Surrogate-model predictions

crystal; theory; remark; separation work [J/m2]
I-42d CuAlSe2(110) on Fm-3m Li2S(110); ML-r²SCAN+rVV10; -; 1.2
P6_3/mmc Co(10-11) covered by I4/mmm In(001); ML-r²SCAN+rVV10; -; 2.4
Pmc2_1 AlGaN2(100) [wurtzite (11-20)] covered by Cmcm MgTi2O5(110); ML-r²SCAN+rVV10; -; 2.2
R-3c Al2O3(01-12) covered by F-43m ZnTe(110); ML-r²SCAN+rVV10; -; 0.3
Fm-3m LaP(100) covered by Im-3m W(110); ML-r²SCAN+rVV10; this method failed a lab check: work of separation; 2.6
P4/nmm Ta2Se(001) covered by C2/m NbAs2(20-1); ML-r²SCAN+rVV10; -; 0.6
P6/mmm YSi2(11-20) covered by C2/m Hf2Te(001); ML-r²SCAN+rVV10; -; 1.2
P6_3/mcm Hf5Ge3(10-10) covered by P6_222 NbGe2(10-10); ML-r²SCAN+rVV10; -; 3.5
Pm-3n V3Sb(110) covered by P2_13 PtAl(110); ML-r²SCAN+rVV10; -; 5
P63/mmc WB2(0001) on Cmcm Zr3AlN(001); ML-r²SCAN+rVV10; -; 4.1
Imma BaAg2(011) covered by P4/mmm CoPt(101); ML-r²SCAN+rVV10; -; 2.1
Pm-3m HoTl(100) covered by I-4 Zr3Te(100); ML-r²SCAN+rVV10; -; 2.7